Learned estimates of DFT results (not calculations):

ML-r²SCAN+rVV10 with HSE06 band edges run on F-43m ZnTe(110) on Fm-3m CaF2(111), fit 4 finished: valence offset (film less substrate) = 4.97 eV
ML-r²SCAN+rVV10 with HSE06 band edges run on P-3m1 MgCl2(0001) on R-3c AlF3(01-12) finished: valence offset (film less substrate) = 4.33 eV
ML-r²SCAN+rVV10 with HSE06 band edges run on monoclinic ZrSe3 (001)/rhombohedral RbLuSe2 (0001) heterointerface, fit 2 finished: valence offset (film less substrate) = -0.65 eV
ML-r²SCAN+rVV10 with HSE06 band edges run on I4/mmm SrO2(001) on Pnma Ca2SiO4(100) finished: valence offset (film less substrate) = 0.40 eV
ML-r²SCAN+rVV10 with HSE06 band edges run on monoclinic Sb2AsS2 (20-1)/orthorhombic Sb2Se3 (100) heterointerface finished: valence offset (film less substrate) = 0.98 eV
ML-r²SCAN+rVV10 with HSE06 band edges run on tetragonal CdZnTe2 (001) [zincblende (100)]/trigonal BaZnO2 (0001) heterointerface finished: valence offset (film less substrate) = 1.60 eV
ML-r²SCAN+rVV10 with HSE06 band edges run on Pna21 ZnCl2(010) on Ia-3 Sc2O3(110) finished: valence offset (film less substrate) = -0.28 eV
ML-r²SCAN+rVV10 with HSE06 band edges run on hexagonal BN (0001)/tetragonal SnO2 (110) heterointerface finished: valence offset (film less substrate) = 2.26 eV
ML-r²SCAN+rVV10 with HSE06 band edges run on cubic GeTe (100)/orthorhombic Sb2S3 (100) heterointerface finished: valence offset (film less substrate) = 1.57 eV
ML-r²SCAN+rVV10 with HSE06 band edges run on P3121 Te(10-10) on Fm-3m PrN(100) (remark: 4f levels left out) finished: valence offset (film less substrate) = 0.40 eV
ML-r²SCAN+rVV10 with HSE06 band edges run on triclinic Bi4O7 (010)/tetragonal LaOF (100) heterointerface finished: valence offset (film less substrate) = 0.80 eV
ML-r²SCAN+rVV10 with HSE06 band edges run on orthorhombic TaVO5 (010)/orthorhombic SrV2O6 (100) heterointerface finished: valence offset (film less substrate) = 1.26 eV